Predictions of a model fitted to DFT for real and hypothetical materials

[ML-DFT-r2SCAN] Ru2C (space group Pmm2): −ε′/ε″ (633 nm) = 0.0
[ML-DFT-r2SCAN] Si2BP (space group I-42d, tetragonal): constant-volume specific heat capacity at 298 K = 0.72 J/g·K
[ML-DFT-HSE06] BaB2Te2S6 (space group P-1, triclinic): predicted minimum direct band gap with spin-orbit coupling = 1.3 eV
[ML-DFT-r2SCAN] Y4ScZn2Ga3Ni (space group P21/m, monoclinic): energy by which FM order is favored over the best competing order = 1 meV per magnetic atom
[ML-DFT-r2SCAN] Ta2RhIrSn2 (space group Pm, monoclinic): energy separation between the two highest valence bands = 0.00 eV
[ML-r²SCAN+rVV10] Pbam Ti9Se2(010) on C2/m CuAl(001): contact potential across the interface = -0.4 eV
[ML-DFT-HSE06] Be3BSe2S6 (space group Cm, monoclinic): predicted minimum direct band gap = 1.6 eV
[ML-DFT-r2SCAN] MgPtO2 (space group R-3m, rhombohedral): mean atomic volume = 11 Å³ per atom